{"compound": "silicon aluminum yttrium oxide glass (Al/(Si+Al+Y) = 0.26, Y/(Si+Al+Y) = 0.19)", "method": "ML-HSE06", "remark": "a learned potential made the glass", "estimated gap with tail states [eV]": 5.78}
{"compound": "HfO2 with a NbTl overlayer", "method": "ML-r2SCAN", "remark": "a learned potential made the glass", "unrelaxed work of separation [J/m²]": 0.53}